Rough figures, taken from calculations and perturbed at random

Crystal; Case; Method; Binding energy (positive if they attract) (Fermi level at mid-gap) [eV]
hexagonal gallium(III) nitride; S replacing N next to Zn replacing Ga (S_N–Zn_Ga); approximate HSE06; 0.88